Properties predicted by machine learning for materials that may not exist (not first-principles results):

Within ML-r2SCAN meta-GGA, Ba2MgZn3Ge4 (P3m1) is found to have a plasma frequency of 4.05 eV. ordered AlSb0.75As0.25 (I-42m) was studied in ML-r²SCAN+rVV10, where its shear modulus of elasticity equals 34.6 GPa. the P63/mmc BaAgSb (0001)/R-3m KLaO2 (0001) heterointerface was studied in ML-r²SCAN+rVV10 with HSE06 band edges, where its barrier height for holes going from BaAgSb to KLaO2 equals 3.55 eV. A (0001)-oriented surface of NaAgSbTe5H2 (R-3m) was studied in ML-r²SCAN+rVV10, where its surface energy per unit area equals 0.20 J/m^2. Within ML-r²SCAN+rVV10 with HSE06 band edges, the Pn-3m SiC2N4 (111)/P63/mmc BaAgSb (10-12) heterointerface is found to have a barrier height for holes going from SiC2N4 to BaAgSb of -3.35 eV. Within ML-r²SCAN+rVV10, a (111)-oriented surface of InSn2As (I-42d) is found to have an electron work function of 4.36 eV. A (13-1)-oriented surface of Ag2CdSiSe2S2 (Cc) was studied in ML-r2SCAN meta-GGA, where its ionization energy equals 5.68 eV. Within ML-r²SCAN+U and HSE06, MnCO3 (P2/c) is found to have an ε(0) of 8.7. Pnma Tl2BeF4(001) on P4/nmm LaOF(100), fit 2 was studied in ML-r²SCAN+rVV10 (remark: this method failed a lab check), where its separation work equals 0.84 J/m^2. the R-3m Ba3Nb2O8 (01-12)/I-42m Cu2CdGeTe4 (001) heterointerface was studied in ML-r²SCAN+rVV10 with HSE06 band edges, where its barrier height for holes going from Ba3Nb2O8 to Cu2CdGeTe4 equals -3.23 eV. Al4C2SeS (P21) was studied in ML-r2SCAN meta-GGA, where its ε(0) equals 9.8. HfTaAl (P4/nmm) was studied in ML-r2SCAN meta-GGA, where its shear modulus of elasticity equals 59 GPa.